Surrogate-model predictions

{"formula": "aluminum nitride (AlN)", "case": "defect pair of Mg replacing Al and interstitial Fe", "xc": "ML-predicted HSE06", "remark": "shallow levels aren't counted", "(0/+) donor level above the valence band [eV]": 1.83}
{"formula": "4H-silicon carbide", "sg": "No. 186", "case": "defect pair of F replacing C and S replacing C", "xc": "surrogate HSE06", "remark": "shallow levels aren't counted", "(2+/3+) triple donor level above the valence band [eV]": 1.85}
{"formula": "ferroelectric orthorhombic hafnium oxide", "case": "defect pair of Ag replacing Hf and a missing O atom", "xc": "ML-HSE06", "remark": "shallow levels aren't counted", "(4-/3-) transition level above the valence band [eV]": 5.75}
{"formula": "cubic Sc2O3", "sg": "Ia-3", "case": "Mg on Sc's site next to Na on Sc's site", "xc": "ML-predicted HSE06", "remark": "shallow levels aren't counted", "(-/0) acceptor level above the valence band [eV]": 0.91}
{"formula": "α-Al2O3", "sg": "R-3c", "case": "Nb on Al's site next to Zn on Al's site", "xc": "ML-predicted HSE06", "remark": "shallow levels aren't counted", "(+/2+) double donor level above the valence band [eV]": 0.11}
{"formula": "gallium nitride (GaN)", "case": "defect pair of Re replacing Ga and Y replacing Ga", "xc": "estimated HSE06", "remark": "shallow levels aren't counted", "(+/2+) double donor level above the valence band [eV]": 1.61}